# ML estimates for materials that may not exist

ML-r2SCAN run on AlN(0001)/Sn interface finished: specific interface energy γi = 1.8 J m-2
ML-r2SCAN run on β-Ga2O3(010)/Pt7Cu interface finished: specific interface energy γi = 2.0 J m-2
ML-r2SCAN run on InGaAs2(001)/Hf2Si interface finished: specific interface energy γi = 0.4 J m-2
ML-r2SCAN run on F-terminated diamond(110)/PdSi interface finished: specific interface energy γi = -3.5 J m-2
ML-r2SCAN run on InAlAs2(001)/TiRu interface finished: specific interface energy γi = 1.0 J m-2
ML-r2SCAN run on GaAs(110)/NbRh3 interface finished: specific interface energy γi = 0.7 J m-2
ML-r2SCAN run on diamond(111)/NbH2 interface finished: specific interface energy γi = 2.7 J m-2
ML-r2SCAN run on ZnO(000-1)/Tm interface finished: specific interface energy γi = -7.1 J m-2
ML-r2SCAN run on ZrCr2 on GaSb(001) finished: specific interface energy γi = 0.2 J m-2
ML-r2SCAN run on β-Ga2O3(100)/Er2Pt interface finished: specific interface energy γi = -5.0 J m-2
ML-r2SCAN run on diamond(110)/ZrNi3 interface finished: specific interface energy γi = 3.8 J m-2
ML-r2SCAN run on 6H-SiC(000-1)/NbCrN interface finished: specific interface energy γi = 0.5 J m-2